# ML estimates for materials that may not exist

| formula | space group | system | theory | remark | result |
|---|---|---|---|---|---|
| K2MgO4Si | I-4 | neutral O vacancy (VO), O-rich conditions | ML-hybrid DFT (HSE06) | - | defect formation enthalpy ΔH_f 6.0 eV |
| KNdF4 | P-6 | - | ML-DFT (r2SCAN) | - | average electron effective mass 1.3 m_e |
| melt-quenched amorphous silicon yttrium titanium oxynitride (Y/(Si+Y+Ti) = 0.17, Ti/(Si+Y+Ti) = 0.11, N/(N+O) = 0.37) | - | - | ML-hybrid DFT (HSE06) | a learned potential made the glass | predicted gap with tail states 3.4 eV |
| BeN2Zr | Cm | - | ML-DFT (r2SCAN) | - | ε(0) 22 |
| Ga2Ge2Os4Rb2Th | I4/mmm | - | ML-DFT (r2SCAN) | - | heat of formation -0.2 eV/atom |
| CuO2Y (010) surface | P2/c | from the bulk band edges | ML-r²SCAN+rVV10 | - | ionization potential 4.3 eV |
| Co3Ge4Na2 | P-3m1 | - | ML-r²SCAN+rVV10 | - | predicted band-gap energy 0.0 eV |
| AlBa2NdO5 | P21 | O vacancy hopping, ion charge: -2, path: the easiest | ML-r²SCAN on a learned potential's paths | - | barrier height for migration 0.4 eV |
| Nd2PtAsO6 | I4/m | - | ML-DFT (r2SCAN) | - | heat of formation -2.3 eV/atom |
| Ta3Pb deposited on a-Al2O3 | - | - | ML-DFT (r2SCAN) | a learned potential made the glass; this method failed a lab check | effective work function of the metal on the dielectric 4.3 eV |
| LaAsTe(001)/TbNiSb(100) interface | - | - | ML-r²SCAN+rVV10 with HSE06 band edges | 4f levels left out | valence band lineup (LaAsTe measured from TbNiSb) -0.3 eV |
| W | Pm-3n | dilute Ni solute | ML-DFT (r2SCAN) | - | enthalpy of solution from the pure element 0.7 eV |
| Mg2Mn3O8 | P63mc | - | ML-DFT (r2SCAN) | - | high-frequency relative permittivity 5.4 |
| Ca8In3BiSb3SeN4 | P1 | - | ML-hybrid DFT (HSE06) | - | predicted band-gap energy 0.0 eV |
| Sr3Y2NbS2O6 | Pn-3 | - | ML-r²SCAN, quasi-harmonic to first order | - | direction-averaged linear expansion coefficient α_L(300 K) computed with the r2SCAN functional 9 ppm/K |
| Hf2O5SeZr | P21/c | - | ML-DFT (r2SCAN) | - | r2SCAN-BTE orientationally averaged lattice thermal conductivity at 300 K in the isotopically pure limit 7 W/m·K |
| AuMg2Sc | Cmcm | - | ML-DFT (r2SCAN) | - | plasma frequency 3.9 eV |
| crystalline MoTaN2 on amorphous ZrO2 with 4.5 O/nm² between them | - | - | ML-DFT (r2SCAN) | a learned potential made the glass; this method failed a lab check | effective work function of the metal on the dielectric 4.5 eV |
| Be3Bi4Ni4O34ScV8 | R3 | - | ML-DFT (r2SCAN) | - | G 51 GPa |
| BaLi2O4Ti | I-42m | - | ML-r²SCAN+rVV10 | - | G 38 GPa |
| Fe2S2TeZn | Cmc21 | Al replacing Fe (AlFe) | ML-hybrid DFT (HSE06) | further charges may be stable | (+/0) donor level above the valence band 1.2 eV |
| P4/mmm CoPt(101) on P-4m2 AlInAs2(001) [zincblende (100)] | - | - | ML-r²SCAN+rVV10 | this method failed a lab check | work per unit area to separate the interface into two free surfaces 1.8 J m-2 |
| HfGa2C2 | R-3m | (0001) surface | ML-DFT (r2SCAN) | - | electron work function 4.4 eV |
| ordered Na4.5Li1.5NiMoAs4 (013) surface | I222 | from the bulk band edges | ML-r²SCAN+rVV10 | - | ionization potential 3.1 eV |